{"formula": "La2Al3Si", "sg": "P6/mmm, #191", "xc": "ML-DFT (PBEsol)", "modulus of rigidity [GPa]": 55}
{"formula": "CuSnO3", "sg": "Pnma", "xc": "ML-r²SCAN+U", "modulus of rigidity [GPa]": 78}
{"formula": "Cs5K15Rb3Bi8Rh", "sg": "P3m1, #156", "xc": "ML-r²SCAN+rVV10", "modulus of rigidity [GPa]": 6.4}
{"formula": "Cu3GaGe", "sg": "Pmmn", "xc": "ML-DFT (r2SCAN)", "modulus of rigidity [GPa]": 42.8}
{"formula": "Pa2RhAu", "sg": "Amm2, #38", "xc": "ML-DFT (r2SCAN)", "modulus of rigidity [GPa]": 31.4}
{"formula": "YCo2Sn2", "sg": "P4/nmm, #129", "xc": "ML-DFT (r2SCAN)", "modulus of rigidity [GPa]": 31.8}
{"formula": "Sr2CuGeSi2", "sg": "Fmmm, #69", "xc": "ML-DFT (r2SCAN)", "modulus of rigidity [GPa]": 52}
{"formula": "Sc3CoP2Al9", "sg": "P4/mmm, #123", "xc": "ML-DFT (r2SCAN)", "modulus of rigidity [GPa]": 76}
{"formula": "CuAl3SbN5", "sg": "C2221, #20", "xc": "ML-DFT (r2SCAN)", "modulus of rigidity [GPa]": 93}
{"formula": "LiMo3N4", "sg": "Pbcm, #57", "xc": "ML-DFT (r2SCAN)", "modulus of rigidity [GPa]": 174}
{"formula": "CsLa5Ge2Se4", "sg": "P-3m1", "xc": "ML-DFT (r2SCAN)", "modulus of rigidity [GPa]": 26.3}
{"formula": "Y3NiAlS7", "sg": "P63", "xc": "ML-DFT (r2SCAN)", "modulus of rigidity [GPa]": 37.4}